Output of a DFT surrogate for real and hypothetical materials (not calculations):

Task: estimate the ML-r²SCAN+rVV10 result for monoclinic BaAuF6 [C2/m] (remark: without LO-TO splitting).
Answer: highest-frequency Γ mode without LO–TO splitting 587 1/cm